Machine-learning estimates for real and hypothetical materials

Hf₂P₅Si [Pbam]
functional: ML-r²SCAN
cohesive energy Ec including the spin-orbit interaction: 4.96 eV per atom

MnGeBi₃ [Pmmm]
functional: ML-r2SCAN+rVV10
cohesive energy Ec including the spin-orbit interaction: 2.54 eV per atom

Rb₂Np₄O₁₁ [P4₂/mcm]
functional: ML-r²SCAN
cohesive energy Ec including the spin-orbit interaction: 5.97 eV per atom

Sr₃Rb₂I₈ [R-3c]
functional: ML-r2SCAN+rVV10
cohesive energy Ec including the spin-orbit interaction: 3.15 eV per atom